Compound, Functional, Remark, n-type barrier height [eV]
film of Al (110) on BaSiO₃ (001), ML-r2SCAN+rVV10 with HSE06 band edges, this method failed a lab check, 1.23
film of MoP (0001) on Cd₂GeAs₄ (100), ML-r2SCAN+rVV10 with HSE06 band edges, this method failed a lab check, 0.53
film of Hf₂Si (211) on Xe (111), ML-r2SCAN+rVV10 with HSE06 band edges, this method failed a lab check, 2.65
film of LaRu₂ (111) on PbSe (100), ML-r2SCAN+rVV10 with HSE06 band edges, this method failed a lab check, -0.23
"film of cubic TaN (100) on NdAlO₃ (0001), fit 4", ML-r2SCAN+rVV10 with HSE06 band edges, this method failed a lab check; 4f levels left out, 0.90
film of MgB₂ (0001) on Ca₂ZnN₂ (001), ML-r2SCAN+rVV10 with HSE06 band edges, this method failed a lab check, 1.16
"film of Fe (100) on K₃Sb (10-10), fit 2", ML-r2SCAN+rVV10 with HSE06 band edges, this method failed a lab check, -0.10
film of Mo (110) on Sb₂Te₃ (0001), ML-r2SCAN+rVV10 with HSE06 band edges, this method failed a lab check, -0.19
Pm-3n Mo3Ge(111) on R-3m SrCN2(01-12), ML-r2SCAN+rVV10 with HSE06 band edges, this method failed a lab check, 1.50
film of SrAg₅ (0001) on rhombohedral Ga₂O₃ (0001), ML-r2SCAN+rVV10 with HSE06 band edges, this method failed a lab check, 0.76
Pm-3m MgPd(110) on Fm-3m MgO(100), ML-r2SCAN+rVV10 with HSE06 band edges, this method failed a lab check, 3.16
film of monoclinic MoO₂ (010) on HfS₂ (0001), ML-r2SCAN+rVV10 with HSE06 band edges, this method failed a lab check, 0.98
Pm-3m Ti3InN(111) on Pnma YCrO3(100), ML-r2SCAN+rVV10 with HSE06 band edges, this method failed a lab check, 1.43
Pm-3m TbZn(100) on Pmc21 AlGaN2(100) [wurtzite (11-20)], ML-r2SCAN+rVV10 with HSE06 band edges, this method failed a lab check; 4f levels left out, 1.95
film of ScAl₃ (111) on BaSnF₆ (11-20), ML-r2SCAN+rVV10 with HSE06 band edges, this method failed a lab check, 0.66
film of Ta (110) on hexagonal CdSe (10-10), ML-r2SCAN+rVV10 with HSE06 band edges, this method failed a lab check, -0.14
Im-3m Ta(110) on R-3m RbSmO2(10-14), ML-r2SCAN+rVV10 with HSE06 band edges, this method failed a lab check; 4f levels left out, 0.71
film of Be (0001) on orthorhombic HfSe₂ (100), ML-r2SCAN+rVV10 with HSE06 band edges, this method failed a lab check, 0.29
film of Zr₅Al₃C (10-10) on cubic CuI (110), ML-r2SCAN+rVV10 with HSE06 band edges, this method failed a lab check, 1.27
film of PtAl (111) on GeSe (100), ML-r2SCAN+rVV10 with HSE06 band edges, this method failed a lab check, 0.70
P-3m1 ZrTe2(0001) on I-42d CuInTe2(001), ML-r2SCAN+rVV10 with HSE06 band edges, this method failed a lab check, 0.37
film of TiW (100) [bcc (100)] on CuGaSe₂ (110), ML-r2SCAN+rVV10 with HSE06 band edges, this method failed a lab check, 0.45
"film of Co₂Si (001) on MgMoN₂ (10-10), fit 2", ML-r2SCAN+rVV10 with HSE06 band edges, this method failed a lab check, 1.55
film of WTe₂ (001) on Cu₂CdSnTe₄ (001), ML-r2SCAN+rVV10 with HSE06 band edges, this method failed a lab check, 0.34